Estimated by a model fitted to DFT

| Crystal | Method | Remark | Ideal work of separation [J/m2] |
|---|---|---|---|
| scandium(0001) on a N-terminated ditantalum nitride (11−21) substrate | surrogate r2SCAN+rVV10 | this method has passed no lab check, and failed one on pairs that react | 3.7 |
| LuRh2(110) [Fd-3m] covered by thorium mononitride (100) [Fm-3m] | surrogate r2SCAN+rVV10 | - | 3.5 |
| cobalt(111) [Fm-3m] covered by V3Sb(110) [Pm-3n] | surrogate r2SCAN+rVV10 | - | 4.7 |
| magnesium silicon nitride (100) [Pna21] covered by barium ditelluride (112) [I4/mcm] | surrogate r2SCAN+rVV10 | - | 1.1 |
| thorium disulfide (100) [Pnma] covered by iron platinum (001) [P4/mmm] | surrogate r2SCAN+rVV10 | this method failed a lab check: work of separation | 2.7 |
| P6222 NbGe2(10-11) on Pnma Nb2C(100) | surrogate r2SCAN+rVV10 | - | 3.5 |
| RbLaSe2(10-14) [R-3m] covered by yttrium dihydride (111) [Fm-3m] | surrogate r2SCAN+rVV10 | this method failed a lab check: work of separation | 0.6 |
| LiC(101) [Immm] covered by platinum(100) [Fm-3m] | surrogate r2SCAN+rVV10 | this method failed a lab check: work of separation | 1.9 |
| zinc orthostannate (100) [Imma] [spinel (110)] covered by beryllium selenide (110) [F-43m] | surrogate r2SCAN+rVV10 | - | 1.7 |
| Ag(001) on OsB2(210) (ruthenium diboride structure) | surrogate r2SCAN+rVV10 | this method has passed no lab check, and failed one on pairs that react | 2.2 |
| P-62m SrP(10-10) on Fm-3m AgBr(110) | surrogate r2SCAN+rVV10 | - | 1.3 |
| rubidium bromide (100) [Fm-3m] covered by iridium(111) [Fm-3m] | surrogate r2SCAN+rVV10 | this method failed a lab check: work of separation | 0.5 |
| vanadium(110) [Im-3m] covered by Ru4Si3(001) [Pnma] | surrogate r2SCAN+rVV10 | - | 4.9 |
| aluminum phosphide (100) [F-43m] covered by terbium nitride (100) [Fm-3m] | surrogate r2SCAN+rVV10 | - | 1.6 |
| lanthanum yttrium oxide (001) [Pnma] covered by barium stannate (100) [Pm-3m] | surrogate r2SCAN+rVV10 | - | 1.9 |
| erbium oxyselenide (0001) [P-3m1] covered by GST124(0001) [R-3m] | surrogate r2SCAN+rVV10 | - | 0.3 |